Machine-learning estimates, not calculations

We ran ML-hybrid DFT (HSE06) on the Re-N pair (Re(Hf)–N(i)) in m-hafnium dioxide and found that its complex binding energy ((Re(Hf)–N(i))^{4+} formed from Re(Hf)^{2+} + N(i)^{2+}, > 0 is attractive) is -0.45 eV.
When the S-Ni pair (S(C)–Ni(i)) in 4H-carborundum (space group P63mc) is calculated with surrogate hybrid DFT (HSE06), the complex binding energy (neutral pair from neutral constituents, > 0 is attractive) is 1.01 eV.
When Zn on Si's site next to interstitial Na in Si2N2O (space group Cmc21) is calculated with ML-estimated hybrid DFT (HSE06), the complex binding energy ((Zn(Si)–Na(i))^{0} formed from Zn(Si)^{-} + Na(i)^{+}, > 0 is attractive) is 1.32 eV.
When Be on Ti's site next to Si on Ti's site in anatase TiO2 (space group I41/amd) is calculated with surrogate hybrid DFT (HSE06), the complex binding energy ((Be(Ti)–Si(Ti))^{0} formed from Be(Ti)^{0} + Si(Ti)^{0}, > 0 is attractive) is 0.59 eV.
When the As-Se pair (As(Al)–Se(N)) in w-aluminium nitride is calculated with estimated hybrid DFT (HSE06), the complex binding energy (neutral pair from neutral constituents, > 0 is attractive) is 1.8 eV.
We ran surrogate hybrid DFT (HSE06) on the Se-H pair (Se(N)–H(i)) in wurtzite gallium(III) nitride and found that its complex binding energy (neutral pair from neutral constituents, > 0 is attractive) is 1.58 eV.
We ran surrogate hybrid DFT (HSE06) on a Fe-for-Ce substitution next to a C-for-O substitution in ceria (ceric oxide) (space group Fm-3m, cubic) and found that its complex binding energy ((C(O)–Fe(Ce))^{-} formed from C(O)^{0} + Fe(Ce)^{-}, > 0 is attractive) is 1.95 eV.
We ran surrogate hybrid DFT (HSE06) on Ge on Zr's site next to Ti on Hf's site in HfZrO4 (space group Pc) (an ordered alloy) and found that its complex binding energy ((Ge(Zr)–Ti(Hf))^{0} formed from Ge(Zr)^{0} + Ti(Hf)^{0}, > 0 is attractive) is 0.23 eV.